Estimates, from a fitted model

# ML-estimated lattice constant a [Å]
Yb1.53Er0.17Ni21B6 (Fm-3m): 10.82
ZnAgP (F-43m): 6.205
AlGdAs (P-62m): 4.902
TiTc2 (P63/mmc): 4.554
Ni0.26Cu0.74Co2S4 (Fd-3m): 9.69
Rb2Cu (P6_3/mmc): 5.841
PrZn2P2 (I4/mmm): 4.036
Gd4MgCo (F-43m): 13.40
Zn10NiSi8Rh18 (P4/mbm): 6.64
Tl2H6Ge (P-3m1): 7.56
W4Se9Br8 (I4mm): 10.00
K3Hf2FeO7 (P6_3/mmc): 4.872
MgZnSn (P6_3/mmc): 5.507
FeSbSSe2 (R-3): 7.08
GaFe2O (R3m): 4.233
PrNSn (P4/nmm): 3.875